an ML model of a dielectric-dependent hybrid + spin-orbit coupling gives Y₀.₅La₀.₅InO₃/Sr₀.₅Ba₀.₅TiO₃ grown on La₀.₅Bi₀.₅AlO₃(001) (remark: this method failed a lab check) a valence band lineup (first layer measured from the second layer) of -0.02 eV.
an ML model of a dielectric-dependent hybrid + spin-orbit coupling predicts that CaZrO₃/Sr₀.₅Ba₀.₅TiO₃ grown on SrSnO₃(001) (remark: this method failed a lab check) has a valence band lineup (first layer measured from the second layer) of -0.84 eV.